# ML estimates for real and hypothetical materials (not calculations)

- Mo3Al2N (P4132): ML-r2SCAN (remark: without LO-TO splitting) highest zone-center phonon 597 cm⁻¹
- C10H12N2O4Zn (P2/c): ML-r2SCANh (remark: without LO-TO splitting) highest zone-center phonon 3386 cm⁻¹
- La4Al2O9 (P21/c): ML-r2SCAN (remark: without LO-TO splitting) highest zone-center phonon 855 cm⁻¹
- Ca6Te5S (C2/m): ML-r2SCAN+rVV10 (remark: without LO-TO splitting) highest zone-center phonon 238 cm⁻¹